Surrogate-model predictions

* Fm-3m NbC(100) on I-42d AgInTe2(110): surrogate r2SCAN+rVV10 (remark: this method failed a lab check: work of separation) ideal work of separation (W_sep) 0.78 J/m^2
* orthorhombic V2B3(111)/orthorhombic SrCaSi(001) stack: surrogate r2SCAN+rVV10 (remark: this method failed a lab check: work of separation) ideal work of separation (W_sep) 1.92 J/m^2
* rhombohedral NiS(11-20)/cubic AlP(110) stack: surrogate r2SCAN+rVV10 (remark: this method failed a lab check: work of separation) ideal work of separation (W_sep) 1.61 J/m^2
* orthorhombic LaRh(010)/hexagonal YB2(10-10) stack: surrogate r2SCAN+rVV10 ideal work of separation (W_sep) 3.57 J/m^2